Estimates, from a fitted model

# ML-estimated room-temperature thermal conductivity [W/(cm K)]; ML-estimated volume per atom [Å³]
Gd6CdTe2: 0.0266 29.3
Bi2Si2O7: 0.0225 13.88
Cu0.88Ag0.1In0.8Rh0.2Te2 (space group I-42d): 0.0156 28.5
Zn0.1Hg0.9Te: 0.0094 33.0
CuIrO3: 0.090 10.42
ZrH5Br3O5 (space group P-1): 0.0133 15.21
Be3ScYRb2F14: 0.0190 14.27
IF3: 0.0114 17.30
Ba4.8Sr0.2Al5Sn: 0.0255 32.5
CBr5Te5O3F: 0.0072 26.0
LuLaSe2O (space group P4/nmm): 0.0183 22.5
IrZrS: 0.099 16.42
Ag5RbTe3: 0.00193 26.7
GaZnAlSe4: 0.0273 23.8
Eu0.97Yb0.03TiO3F: 0.0291 12.40
Ga3Si2Te6 (space group P-31c): 0.0136 29.7